Estimates, from a fitted model

# ML-estimated Debye temperature θ_D [kelvins]; ML-estimated elastic modulus [gigapascals]; ML-estimated bulk modulus K [gigapascals]
MgP2Ge | 400 87 71
Sr2Cu3(AsO)2 | 260 100 71
CoRe3 | 390 434 333
CsCoSe2 | 160 30.7 24.1
Tb4YCd | 180 59 44.8
indium monoxide (InO) | 270 77 93
Tl(PdSe)2 | 160 47.3 54
LaPd2Ge1.92P0.08 | 280 111 110